{"formula": "AgZn2AlTe4", "sg": "Pmn21", "case": "temperature: 300", "xc": "ML-r²SCAN", "r2SCAN-BTE orientationally averaged lattice thermal conductivity at 300 K in the isotopically pure limit [W m⁻¹ K⁻¹]": 3.6}
{"formula": "NdMoO4Cl", "sg": "P1", "case": "Cl_O, at the chemical potential limit most favorable to the defect", "xc": "ML-r²SCAN with HSE06 band edges", "remark": "further charges may be stable", "defect formation energy at mid-gap [eV]": 1.24}